Neural-network predictions for possibly hypothetical materials (not simulated directly)

TiBeFe3Ge3 in P-3m1, trigonal
functional: ML-r²SCAN
bulk elastic modulus: 130 GPa